Values estimated by a neural network for possibly hypothetical materials:

With ML-r2SCAN, we obtain for monoclinic Y5AsS4 (C2/m, monoclinic) an elastic shear modulus of 54 GPa.

Calculations on non-crystalline Ge35As22Sb13Te30 with ML-r2SCAN+rVV10 (remark: a learned potential made the glass) yield a per-atom formation energy of 0.09 eV per atom.

Calculations on trigonal TiOSe (P3m1, trigonal) with ML-r2SCAN+D4 yield a predicted bandgap energy of 0.10 eV.

With ML-r2SCAN+rVV10, we obtain for the (100) face of tetragonal V-W-Sn compound VWSn (I4/mmm, tetragonal) a surface formation energy of 2.11 J/m².

Calculations on ZnInAsSe (Pmn21) with ML-HSE06 yield a predicted bandgap energy of 1.11 eV.

With ML-r2SCAN+rVV10, we obtain for HgZn15Ga2Al2Se16Cl12 (P-4) an elastic shear modulus of 15.8 GPa.

Calculations on amorphous In14La15Se71 with ML-r2SCAN (remark: a learned potential made the glass) yield a dielectric constant κ (static) of 19.4.

With ML-PBEsol, we obtain for the (001) face of triclinic Ti3Nb2SiMo4P9N3 (P-1, triclinic) a surface formation energy of 1.24 J/m².

With ML-HSE06, we obtain for tetragonal ordered Ga0.5In0.5O2 (I-4m2, tetragonal) a predicted bandgap energy of 2.75 eV.

With ML-r2SCAN, we obtain for hexagonal Mn-Ir-Pt-Au compound Mn3Ir2PtAu (P6322, hexagonal) (remark: without LO-TO splitting) a maximum zone-center phonon frequency (no LO-TO splitting) of 241 1/cm.

Calculations on carbon on the oxygen site (CO) in orthorhombic MgTi2O5 (magnesium titanium oxide) (Cmcm, orthorhombic) with ML-r2SCAN with HSE06 band edges (remark: further charges may be stable) yield a (+1/0) donor level above the valence band of 3.04 eV.

With ML-r2SCAN+rVV10, we obtain for the (110) face of cubic ScAs (scandium arsenide) (Fm-3m, cubic) a WF of 4.38 eV.

Calculations on orthorhombic KCdI3 (potassium cadmium iodide) (Pna21, orthorhombic) with ML-r2SCAN+rVV10 yield a K0 of 12.7 GPa.

Calculations on orthorhombic Sc-Mn-Ga compound Sc5Mn6Ga (Immm, orthorhombic) with ML-r2SCAN yield a plasma energy ħω_p of 2.87 eV.

With ML-r2SCAN, we obtain for rhombohedral Pd12Au6Sb (palladium gold antimonide) (R-3, rhombohedral) a plasma energy ħω_p of 3.61 eV.

Calculations on nitrogen on the oxygen site (NO) in triclinic Zn3MoO6 (zinc molybdenum oxide) (P1, triclinic) with an ML model of the study of a defect (r2SCAN, against HSE06's band edges, with one trapped carrier's self-interaction removed) (remark: further charges may be stable) yield a defect formation energy at mid-gap under the most favorable growth conditions of 2.69 eV.